Estimated by a model fitted to DFT

cubic antiperovskite Na₃OCl(110)/rhombohedral CsICl₂(011̄2) by ML-estimated r2SCAN+rVV10 -> work of interfacial separation 0.3 J m⁻²
tetragonal SrNb₄O₆(001)/orthorhombic VB(010) by ML-estimated r2SCAN+rVV10 -> work of interfacial separation 4.3 J m⁻²
cubic LaSe(100)/orthorhombic TaNi₃(010) by ML-estimated r2SCAN+rVV10 -> work of interfacial separation 2.9 J m⁻²
tetragonal Ta₂Ni(110)/rhombohedral Bi(011̄2) by ML-estimated r2SCAN+rVV10 -> work of interfacial separation 2.8 J m⁻²
P63/mmc Ti2InN(0001) on Fd-3m LaRh2(110) by ML-estimated r2SCAN+rVV10 -> work of interfacial separation 4.3 J m⁻²
tetragonal Pt₂Si(112)/tetragonal CdSnP₂(110) by ML-estimated r2SCAN+rVV10 (remark: this method failed a lab check: work of separation) -> work of interfacial separation 1.9 J m⁻²
P63/mmc Ti2GaC(0001) on Fm-3m HfO2(111) by ML-estimated r2SCAN+rVV10 (remark: this method failed a lab check: work of separation) -> work of interfacial separation 2.3 J m⁻²
orthorhombic Mo₂C(111)/CsCl-type HoMg(100) by ML-estimated r2SCAN+rVV10 -> work of interfacial separation 3.5 J m⁻²
I4/mmm Cs2HgO2(001) on I-4 Cu2ZnGeTe4(001) by ML-estimated r2SCAN+rVV10 -> work of interfacial separation 0.4 J m⁻²
rock-salt ThGe(100)/orthorhombic In₄Te₃(010) by ML-estimated r2SCAN+rVV10 (remark: this method failed a lab check: work of separation) -> work of interfacial separation 0.7 J m⁻²
tetragonal Zr₂Si(001)/tetragonal Ir₃Si(101) by ML-estimated r2SCAN+rVV10 -> work of interfacial separation 5.3 J m⁻²
cubic Ba₃SnO(100)/tetragonal NbP(103) by ML-estimated r2SCAN+rVV10 -> work of interfacial separation 1.7 J m⁻²
B2 YbIn(111)/CaCu5-type ThIr₅(0001) by ML-estimated r2SCAN+rVV10 -> work of interfacial separation 4.3 J m⁻²
Pm-3n Nb3Te(110) on I-42d CuGaS2(110) by ML-estimated r2SCAN+rVV10 (remark: this method failed a lab check: work of separation) -> work of interfacial separation 3.1 J m⁻²
orthorhombic HfSi₂(010)/orthorhombic YGe₃(021) by ML-estimated r2SCAN+rVV10 -> work of interfacial separation 2.5 J m⁻²
hexagonal Nb₃S₄(101̄0)/cubic Mo₃Ga(110) by ML-estimated r2SCAN+rVV10 -> work of interfacial separation 2.7 J m⁻²
orthorhombic Ni₃B(010)/D0a Cu₃Al(001) by ML-estimated r2SCAN+rVV10 -> work of interfacial separation 4.8 J m⁻²
R-3m GeSb2Te4(0001) on R3m KBrO3(11-20) by ML-estimated r2SCAN+rVV10 -> work of interfacial separation 0.2 J m⁻²
pyrite-type PtAs₂(100)/rhombohedral LiRhO₂(101̄4) by ML-estimated r2SCAN+rVV10 -> work of interfacial separation 1.8 J m⁻²
P4/mmm MnGa(001) on Pm-3m VIr3(110) by ML-estimated r2SCAN+rVV10 -> work of interfacial separation 5.4 J m⁻²
hexagonal WB₂(0001)/orthorhombic WP₂(010) by ML-estimated r2SCAN+rVV10 -> work of interfacial separation 3.7 J m⁻²
CaF2-type NiSi₂(111)/cubic TiIr₃(100) by ML-estimated r2SCAN+rVV10 -> work of interfacial separation 4.6 J m⁻²
orthorhombic BaAg₂(011)/orthorhombic Zr₃AlN(001) by ML-estimated r2SCAN+rVV10 -> work of interfacial separation 1.7 J m⁻²
tetragonal TaO₂(110)/TiSi₂(010) (Cmcm) by ML-estimated r2SCAN+rVV10 -> work of interfacial separation 2.2 J m⁻²
cubic BaNbO₃(110)/B2 HoHg(110) by ML-estimated r2SCAN+rVV10 -> work of interfacial separation 1.9 J m⁻²
Pmmn TaNi3(010) on Fm-3m BaF2(110) by ML-estimated r2SCAN+rVV10 (remark: this method failed a lab check: work of separation) -> work of interfacial separation 1.2 J m⁻²
Cmcm YGe3(010) on P63/mmc Os(10-10) by ML-estimated r2SCAN+rVV10 -> work of interfacial separation 4.5 J m⁻²
tetragonal Ba₂Nb₅O₉(001)/cubic CdSe(100) by ML-estimated r2SCAN+rVV10 (remark: this method failed a lab check: work of separation) -> work of interfacial separation 1.1 J m⁻²
hexagonal TaS₂(0001)/rhombohedral CuGaO₂(112̄0) by ML-estimated r2SCAN+rVV10 (remark: this method failed a lab check: work of separation) -> work of interfacial separation 0.7 J m⁻²
CuAu(101)/PdCoO₂(011̄1) interface by ML-estimated r2SCAN+rVV10 (remark: this method has passed no lab check, and failed one on pairs that react) -> work of separation (WoS) 1.8 J m⁻²
B2 TbZn(110)/hexagonal Zr₅Ge₃(101̄0) by ML-estimated r2SCAN+rVV10 -> work of interfacial separation 2.7 J m⁻²
tetragonal TiGa₃(101)/trigonal AgScSe₂(101̄2) by ML-estimated r2SCAN+rVV10 (remark: this method failed a lab check: work of separation) -> work of interfacial separation 1.4 J m⁻²